Within ML-r²SCAN+rVV10 with HSE06 band edges, F at the O position (F_O) in rhombohedral Cd₄OS₃ in R3m (in the growth regime where the defect forms most readily) (remark: further charges may be stable) is found to have a formation energy with Fermi level in mid gap of -0.52 eV.

Within ML-r²SCAN+rVV10 with HSE06 band edges, Mg on Al's site in Ag2GaAlSe4 in I-4 (in the growth that favours it most) (remark: further charges may be stable) is found to have a formation energy with Fermi level in mid gap of 0.25 eV.

An Au-on-Cd antisite defect (Au_Cd) in monoclinic CaCdAu₂O₅ in C2/m (in the growth regime where the defect forms most readily) was studied in ML-r²SCAN with HSE06 band edges (remark: further charges may be stable), where its formation energy with Fermi level in mid gap equals 1.39 eV.

Interstitial H in MgZnTe2 in I-42d was studied in an ML model of the study of a defect (r²SCAN+rVV10, against HSE06's band edges) (remark: further charges may be stable), where its defect's formation energy in mid-gap, under the growth that favours it equals 1.87 eV.

Within ML-r²SCAN with HSE06 band edges, Sr at the Cs position (Sr_Cs) in cubic Cs₄U₃NpS₁₂ in Im3̄m (in the growth regime where the defect forms most readily) (remark: further charges may be stable) is found to have a formation energy with Fermi level in mid gap of 0.35 eV.

Within ML-r²SCAN with HSE06 band edges, Ho at the Ca position (Ho_Ca) in orthorhombic CaGa₂S₄ in Fddd (in the growth regime where the defect forms most readily) (remark: further charges may be stable) is found to have a formation energy with Fermi level in mid gap of 0.34 eV.

Within ML-r²SCAN with HSE06 band edges, a H interstitial (Hᵢ) in tetragonal Zn₂SnSiP₄ in I4̄ (in the growth regime where the defect forms most readily) (remark: further charges may be stable) is found to have a formation energy with Fermi level in mid gap of 1.71 eV.

F on O's site in InBO3 in R-3c (in the growth that favours it most) was studied in ML-r²SCAN with HSE06 band edges (remark: further charges may be stable), where its formation energy with Fermi level in mid gap equals 0.00 eV.